Learned estimates of DFT results for possibly hypothetical materials.

triclinic C16H24CoN2O14Ag2 [P-1] by ML-HSE06 => predicted band gap 3.4 eV
triclinic Nd2O14Os2PdS2 [P-1], for T = 300 K by ML-r2SCAN => k_L (no isotope scattering) 2.1 W/m·K
ZrMoGa3 [Pc], (101) surface by ML-r2SCAN => surface energy 1.6 J/m^2
SnO monolayer/Pd(110) interface by ML-r2SCAN+rVV10 with HSE06 band edges (remark: this method failed a lab check) => electron injection barrier 2.2 eV